# Output of a DFT surrogate for possibly hypothetical materials (not calculations)

compound  space group  case  functional  result
Mg32C15P  Im-3m  (111) surface  an ML model of the study of adsorption in HSE06+D4 (starting from r2SCAN's structures)  ΔE_H* (HSE06+D4) -1.08 eV
BaZn  Pm-3m  (221) surface  ML-BEEF-vdW, on RPBE's structures  C adsorption energy (BEEF-vdW) 3.12 eV
U2Sc2GePO(20-1) surface  C2/m, no. 12  -  ML-RPBE  RPBE-calculated nitrogen adsorption energy ΔE_N* -1.52 eV
YRhPtAu(111) surface  Pmmm, no. 47  -  ML-RPBE  RPBE-calculated nitrogen adsorption energy ΔE_N* 0.02 eV
LaGeP2  P1  (011) surface  an ML model of the study of adsorption in HSE06+D4 (starting from r2SCAN's structures)  ΔE_O* (HSE06+D4) -0.78 eV
NiCu2Nb(111) surface  P4/mmm, no. 123  -  an ML model of the study of adsorption in HSE06 (starting from r2SCAN's structures)  E_ads of CO (HSE06) -2.02 eV
Nb15Mo(221) surface  Cmmm, no. 65  -  ML-RPBE  RPBE-calculated nitrogen adsorption energy ΔE_N* -2.18 eV
BiAg2Pt  Fm-3m  (110) surface  ML-RPBE  RPBE-calculated carbon adsorption energy ΔE_C* 3.57 eV
Ni2Sn(0001) surface  P63/mmc, no. 194  -  ML-RPBE  RPBE-calculated hydrogen adsorption energy ΔE_H* -0.03 eV
Rh7W2(0001) surface  P-3m1, no. 164  -  ML-BEEF-vdW, on RPBE's structures  ΔE_OH* (BEEF-vdW) 0.23 eV
IrTe2(131) surface  Cmcm, no. 63  -  ML-r2SCAN  ΔE_ads(OH) at the r²SCAN level 0.55 eV
ZrPdPtZn(103) surface  I-4m2, no. 119  -  ML-RPBE  *OH adsorption energy ΔE from RPBE -1.24 eV
Zr4AlFeCuGe2(001) surface  P4/nmm, no. 129  -  an ML model of the study of adsorption in HSE06+D4 (starting from r2SCAN's structures)  HSE06-D4 adsorption energy of CO -2.30 eV
K2Pt3Ge4  I4/mmm  (112) surface  ML-RPBE  RPBE-calculated hydrogen adsorption energy ΔE_H* -0.18 eV
MgZrSb2(110) surface  I-42d, no. 122  -  ML-RPBE  RPBE-calculated oxygen adsorption energy ΔE_O* -0.88 eV
Co3Te(110) surface  Fm-3m, no. 225  -  ML-r2SCAN  ΔE_ads(OOH) at the r²SCAN level 3.32 eV
RuLaP4(100) surface  P2/c, no. 13  -  an ML model of the study of adsorption in HSE06+D4 (starting from r2SCAN+rVV10's structures)  HSE06-D4 adsorption energy of CO -1.33 eV
KCuZnGaS4  Pc  (010) surface  ML-RPBE  RPBE-calculated hydrogen adsorption energy ΔE_H* -0.27 eV
MnV5Fe2NiMo6(001) surface  P-1, no. 2  -  an ML model of the study of adsorption in HSE06 (starting from r2SCAN's structures)  E_ads of CO (HSE06) -2.39 eV
ZnGeAs2  I-42d  (110) surface  an ML model of the study of adsorption in HSE06+D4 (starting from r2SCAN's structures)  ΔE_O* (HSE06+D4) 1.04 eV
Rh4AuPb(100) surface  P4/nbm, no. 125  -  ML-r2SCAN  ΔE_H* (r2SCAN) -0.50 eV
Sc3Ni4P4(100) surface  Immm, no. 71  -  ML-RPBE  RPBE-calculated oxygen adsorption energy ΔE_O* -1.61 eV
BaAg2Al6(110) surface  P4/mmm, no. 123  -  ML-RPBE  *CO adsorption energy ΔE from RPBE -0.50 eV
LaNi3(010) surface  Cmcm, no. 63  -  an ML model of the study of adsorption in HSE06 (starting from r2SCAN's structures)  adsorption energy E_ads of H at the HSE06 level -0.81 eV
NaLiRh5CuAu4Zn20(100) surface  Cm, no. 8  -  an ML model of the study of adsorption in HSE06 (starting from r2SCAN's structures)  adsorption energy E_ads of Cl at the HSE06 level -1.48 eV
Zr10Al3Ga3P2  Pmn21  (001) surface  ML-r2SCAN  ΔE_F* (r2SCAN) -2.82 eV
NiSn7Bi6Sb10(01-12) surface  R-3, no. 148  -  ML-RPBE  RPBE-calculated oxygen adsorption energy ΔE_O* 0.80 eV
La12Zn2CuSi12Ir9(0001) surface  P-6m2, no. 187  -  ML-RPBE  RPBE-calculated hydrogen adsorption energy ΔE_H* -0.56 eV
Zr9P5(101) surface  P4mm, no. 99  -  an ML model of the study of adsorption in HSE06 (starting from r2SCAN's structures)  E_ads of CO (HSE06) -3.26 eV
Y2Co2Si2C(001) surface  C2/m, no. 12  -  ML-BEEF-vdW, on RPBE's structures  H adsorption energy (BEEF-vdW) -0.43 eV
Rh4Ge(01-15) surface  R-3m, no. 166  -  ML-RPBE  RPBE-calculated nitrogen adsorption energy ΔE_N* -0.18 eV
TlZr2O4(111) surface  Fd-3m, no. 227  -  ML-r2SCAN  ΔE_N* (r2SCAN) -1.10 eV